Estimates, from a fitted model

# ML-estimated electrical resistivity [μΩ·cm]; ML-estimated shear modulus G [GPa]; ML-estimated Young's modulus [gigapascals]
YPd2Sb2: 45.9 23.6 68
KRe2O6: 57 83 213
Zr3Ge3Ni4: 110 83 220
Ca1.2Eu2.8In3Ge4: 136 27.5 66
TiCoGe: 143 81 217
SmCrSb3: 103 32.9 85
Mo4As3: 84 91 230
EuFe1.8Co0.2As2: 446 36.6 92